Machine-learning estimates, not calculations

formula & functional & remark & result \\
\hline
orthorhombic TiSi(001)/hexagonal Ho(10-11) junction & ML-r2SCAN+rVV10 & - & work of separation (WoS) 2.94 J m-2 \\
Pnma ZrPtGe(001) on Pnma BaCu2S2(101) & ML-r2SCAN+rVV10 & this method failed a lab check: work of separation & work of separation (WoS) 2.07 J m-2 \\
P63/m Ti3Se4(10-10) on P42/mnm Bi2MgO6(110) & ML-r2SCAN+rVV10 & this method failed a lab check: work of separation & work of separation (WoS) 4.33 J m-2 \\
trigonal TiSe2(0001)/cubic CdTe(111)B junction & ML-r2SCAN+rVV10 & this method failed a lab check: work of separation & work of separation (WoS) 0.35 J m-2 \\
Pm-3m TmMg(100) on I41/amd YSi2(101) & ML-r2SCAN+rVV10 & - & work of separation (WoS) 2.74 J m-2 \\
cubic SrHg(111)/cubic BP(111)B junction & ML-r2SCAN+rVV10 & this method failed a lab check: work of separation & work of separation (WoS) 2.29 J m-2 \\
TiSi-terminated Ti5Si3(10−11)–Sb(0001) interface & ML-r2SCAN+rVV10 & this method has passed no lab check, and failed one on pairs that react & interfacial cleavage energy 1.55 J m-2 \\
cubic Cs(100)/cubic YPt3(100) junction & ML-r2SCAN+rVV10 & - & work of separation (WoS) 1.7 J m-2 \\
MoC(10−11)–AgMg(110) interface & ML-r2SCAN+rVV10 & this method has passed no lab check, and failed one on pairs that react & interfacial cleavage energy 2.46 J m-2 \\
P-3m1 CaCd2P2(0001) on C2/m Sc2Si2O7(110) & ML-r2SCAN+rVV10 & - & work of separation (WoS) 0.6 J m-2 \\
hexagonal YSi2(10-10)/tetragonal InGaSb2(001) [zincblende (100)] junction & ML-r2SCAN+rVV10 & this method failed a lab check: work of separation & work of separation (WoS) 0.84 J m-2 \\
cubic TbZn(110)/cubic BN(100) junction & ML-r2SCAN+rVV10 & this method failed a lab check: work of separation & work of separation (WoS) 3.08 J m-2 \\
tetragonal Hf2Si(001)/hexagonal MoC(10-10) junction & ML-r2SCAN+rVV10 & - & work of separation (WoS) 5.54 J m-2 \\
tetragonal WSi2(001)/tetragonal TaRu(111) junction & ML-r2SCAN+rVV10 & - & work of separation (WoS) 4.83 J m-2 \\
InTaO4(−111)–Pb(111) interface & ML-r2SCAN+rVV10 & this method failed a lab check: a work of adhesion's change between two substrates & interfacial cleavage energy 0.56 J m-2 \\
cubic V3Sb(100)/rhombohedral CdCl2(0001) junction & ML-r2SCAN+rVV10 & this method failed a lab check: work of separation & work of separation (WoS) 0.58 J m-2 \\
CuZn(110) on NaCl(110) (rock salt structure) & ML-r2SCAN+rVV10 & this method failed a lab check: a work of adhesion's change between two substrates & interfacial cleavage energy 0.44 J m-2 \\
YB6(111)–Pb(111) interface & ML-r2SCAN+rVV10 & this method has passed no lab check, and failed one on pairs that react & interfacial cleavage energy 0.73 J m-2 \\
cubic Be2C(111)/rhombohedral TlErS2(0001) junction & ML-r2SCAN+rVV10 & - & work of separation (WoS) 0.25 J m-2 \\
I4/m Nb5Te4(110) on P42/mnm SnO2(101) & ML-r2SCAN+rVV10 & this method failed a lab check: work of separation & work of separation (WoS) 1.24 J m-2 \\
cubic VTc(111)/cubic TiIr3(110) junction & ML-r2SCAN+rVV10 & - & work of separation (WoS) 6.18 J m-2 \\
tetragonal In(001)/hexagonal ThNi2(10-10) junction & ML-r2SCAN+rVV10 & - & work of separation (WoS) 3.14 J m-2 \\
orthorhombic CaTi2O4(010)/tetragonal W5Si3(100) junction & ML-r2SCAN+rVV10 & - & work of separation (WoS) 2.04 J m-2 \\
hexagonal MoP(10-11)/cubic LaBi(100) junction & ML-r2SCAN+rVV10 & - & work of separation (WoS) 1.84 J m-2 \\